formula & symmetry & theory & result \\
\hline
BaSrAl4O8 & Imm2, orthorhombic & ML-DFT (r2SCAN) & mh* 5.9 m₀ \\
PdP4O11 & P2_1/c, monoclinic & ML-DFT (r2SCAN) & mh* 16.0 m₀ \\
C14H12InN5O8 & Aea2, orthorhombic & ML-r2SCAN+rVV10 & mh* 9.1 m₀ \\
NaLuTi2In2Si2O13 & Pm & ML-DFT (r2SCAN) & mh* 6.0 m₀ \\
BaCd(PO4)2 & P-1, triclinic & ML-r2SCAN+U & mh* 6.4 m₀ \\
Li2NiHgF8 & C2/m & ML-DFT (r2SCAN) & mh* 3.6 m₀ \\
Pu2AtHI4 & P41212 & ML-r2SCAN+rVV10 & mh* 16.9 m₀ \\
SnTe3O4 & Pca2_1, orthorhombic & ML-r2SCAN+rVV10 & mh* 1.18 m₀ \\
C9H14F6N3P & P-1, triclinic & ML-r2SCAN+rVV10 & mh* 7.8 m₀ \\
Sr3AsN & P63/mmc & ML-r2SCAN+rVV10 & mh* 0.40 m₀ \\
TmMoW2O8F5 & P-1, triclinic & ML-r2SCAN+rVV10 & mh* 7.3 m₀ \\
MgFe4O5 & C2/m, monoclinic & ML-r2SCAN+U & mh* 9.1 m₀ \\
C18H28SnHf14Te2S2 & P-1 & ML-r2SCAN+rVV10 & mh* 1.95 m₀ \\
ZrInF5 & Pc, monoclinic & ML-DFT (r2SCAN) & mh* 2.11 m₀ \\
AlNi3PS3O16 & P1, triclinic & ML-DFT (r2SCAN) & mh* 14.3 m₀ \\
In2AgAt6Br3 & C2/c & ML-r2SCAN+rVV10 & mh* 1.34 m₀ \\
Mn3Co3(AsO4)4 & P21/c & ML-r2SCAN+U & mh* 17.6 m₀ \\
Cs3H2At & I-43m, cubic & ML-DFT (r2SCAN) & mh* 3.18 m₀ \\
Rb2CoCl5 & P4/mmm, tetragonal & ML-r2SCAN+U & mh* 2.21 m₀ \\
TlBa2PuO5 & Immm, orthorhombic & ML-DFT (r2SCAN) & mh* 3.03 m₀ \\
K5Hf2Th3Ta6P9O50 & P-1 & ML-DFT (r2SCAN) & mh* 20.6 m₀ \\
TlY5Te8 & Fm-3m & ML-DFT (r2SCAN) & mh* 0.54 m₀ \\
CdSe & Cm, monoclinic & ML-DFT (r2SCAN) & mh* 0.76 m₀ \\
MgInAlO4 & P4122 & ML-DFT (r2SCAN) & mh* 2.77 m₀ \\
GeAu2Br3Cl & P3m1, trigonal & ML-DFT (r2SCAN) & mh* 1.37 m₀ \\
Zn2SeS & Pmn2_1, orthorhombic & ML-HSE06 with spin-orbit coupling where it matters, averaged at 300 K, over all directions & avg. mh* at the HSE06 level 0.69 m₀ \\
Fr2PdP2 & Cmcm, orthorhombic & ML-r2SCAN+rVV10 & mh* 0.98 m₀ \\
Ba3In2As4 & C2/c, monoclinic & ML-r2SCAN+rVV10 & mh* 0.39 m₀ \\
K6Ge2O7 & P21/c & ML-r2SCAN+rVV10, averaged at 300 K & direction-averaged hole mass 17.5 m₀ \\
Cs4PbBr6 & R-3c, rhombohedral & ML-r2SCAN+rVV10 & mh* 6.9 m₀ \\
Cs2MoSe4 & Pnma, orthorhombic & ML-r2SCAN+rVV10 & mh* 1.45 m₀ \\
Ba2CdO2Br2 & C2/m, monoclinic & ML-r2SCAN+rVV10 & mh* 4.0 m₀ \\